These notes report only estimates from a machine-learned model of what the named methods would give, not calculations or measurements. Some random noise has been added.

For a system consisting of RuAl(110) bonded to tungsten carbide-type MoC(10-10) with Ti at a dose of 2.7e14 cm^-2 in between (remark: this method has passed no lab check, and failed one on pairs that react), the ML-r2SCAN+rVV10 work of separation after relaxation is about 3.4 J/m2.
Next is the Pt(001)/HfSiO4(100) (zircon structure) interface after the addition of Cl at 1/2 monolayer coverage (remark: not checked against measurements), where ML-r2SCAN puts the relaxed work of adhesion at 0.2 J/m2.
For Cr(110) bonded to A-type sesquioxide-type La2O3(0001) with S at an areal density of 4.7 nm^-2 in between (remark: this method failed a lab check: a work of adhesion's change between two substrates), the ML-r2SCAN+rVV10 work of separation (relaxed separated slabs minus the joined interface, per unit area, with the impurity on its preferred side) is 0.8 J/m².
We consider the Au(001)/MnP-type NiGe(011) junction incorporating 3.7e14 atoms/cm² of N (remark: not checked against measurements), for which the ML-r2SCAN relaxed work of separation (cost per unit area of detaching the film, with the impurity on the more favourable face) is 1.5 J/m2.
